# Neural-network predictions for materials that may not exist

compound & method & remark & Φ_m,eff [eV] \\
\hline
Re3Si on amorphous HfO2 & ML-r²SCAN & a learned potential made the glass; this method failed a lab check & 4.1 \\
a-HfO2 with a crystalline Mo3SiC4 overlayer, with 2 interfacial O atoms per nm² & ML-r²SCAN & a learned potential made the glass; this method failed a lab check & 4.1 \\
a-Al2O3 with a GaZr overlayer, with 2 interfacial O atoms per nm² & ML-r²SCAN & a learned potential made the glass; this method failed a lab check & 3.9 \\
a-HfSiO4 with a largely disordered LuZr overlayer & ML-r²SCAN & a learned potential made the glass; this method failed a lab check & 3.7 \\
Ni3Au on amorphous ZrO2 with 7 O/nm² between them & ML-r²SCAN & a learned potential made the glass; this method failed a lab check & 5.5 \\
Zr3Ni on amorphous HfO2 with 4.5 O/nm² between them & ML-r²SCAN & a learned potential made the glass; this method failed a lab check & 3.6 \\
a-Al2O3 with a crystalline MoRu overlayer, with 7 interfacial O atoms per nm² & ML-r²SCAN & a learned potential made the glass; this method failed a lab check & 5.3 \\
a-ZrO2 with a crystalline Sn3Mo overlayer & ML-r²SCAN & a learned potential made the glass; this method failed a lab check & 4.2 \\
a-HfO2 with a largely disordered Pt3La overlayer & ML-r²SCAN & a learned potential made the glass; this method failed a lab check & 4.2 \\
VPt on amorphous Al2O3 & ML-r²SCAN & a learned potential made the glass; this method failed a lab check & 4.5 \\
crystalline Hf3MoC4 on amorphous HfO2 & ML-r²SCAN & a learned potential made the glass; this method failed a lab check & 4.1 \\
a-Al2O3 with a crystalline HfTiC2 overlayer, with 7 interfacial O atoms per nm² & ML-r²SCAN & a learned potential made the glass; this method failed a lab check & 4.2 \\
CoAg on amorphous ZrO2 & ML-r²SCAN & a learned potential made the glass; this method failed a lab check & 4.1 \\
a-Al2O3 with a crystalline MoScN2 overlayer & ML-r²SCAN & a learned potential made the glass; this method failed a lab check & 3.4 \\
Cd3Ru on amorphous SiO2 & ML-r²SCAN & a learned potential made the glass; this method failed a lab check & 3.7 \\
Sb3Al on amorphous ZrO2 with 2 O/nm² between them & ML-r²SCAN & a learned potential made the glass; this method failed a lab check & 4.0 \\
a-ZrO2 with a crystalline PdW overlayer & ML-r²SCAN & a learned potential made the glass; this method failed a lab check & 4.2 \\
a-HfSiO4 with a Ni3La overlayer & ML-r²SCAN & a learned potential made the glass; this method failed a lab check & 3.8 \\
a-HfO2 with a PtSi overlayer & ML-r²SCAN & a learned potential made the glass; this method failed a lab check & 4.2 \\
a-ZrO2 with a largely disordered HfTi overlayer & ML-r²SCAN & a learned potential made the glass; this method failed a lab check & 3.6 \\
a-HfSiO4 with a crystalline Ti3SnC4 overlayer & ML-r²SCAN & a learned potential made the glass; this method failed a lab check & 4.5 \\
crystalline Nb3VC4 on amorphous HfO2 with 4.5 O/nm² between them & ML-r²SCAN & a learned potential made the glass; this method failed a lab check & 4.0 \\
a-Al2O3 with a largely disordered MgPt overlayer & ML-r²SCAN & a learned potential made the glass; this method failed a lab check & 4.0 \\
a-Al2O3 with an AuSc overlayer & ML-r²SCAN & a learned potential made the glass; this method failed a lab check & 3.6 \\
crystalline Mo3VC4 on amorphous ZrO2 with 4.5 O/nm² between them & ML-r²SCAN & a learned potential made the glass; this method failed a lab check & 4.2 \\
a-Al2O3 with a largely disordered Ta3Sr overlayer & ML-r²SCAN & a learned potential made the glass; this method failed a lab check & 3.3 \\
a-HfO2 with a Ta3Ni overlayer & ML-r²SCAN & a learned potential made the glass; this method failed a lab check & 3.8 \\
crystalline Ta3Nb on amorphous HfO2 & ML-r²SCAN & a learned potential made the glass; this method failed a lab check & 3.8 \\
a-Al2O3 with a crystalline NiC overlayer, with 2 interfacial O atoms per nm² & ML-r²SCAN & a learned potential made the glass; this method failed a lab check & 4.5 \\
a-HfSiO4 with a Zn overlayer & ML-r²SCAN & a learned potential made the glass; this method failed a lab check & 4.1 \\
a-HfO2 with an In3Ti overlayer, with 7 interfacial O atoms per nm² & ML-r²SCAN & a learned potential made the glass; this method failed a lab check & 4.3 \\
a-HfO2 with a crystalline YPtN2 overlayer & ML-r²SCAN & a learned potential made the glass; this method failed a lab check & 4.0 \\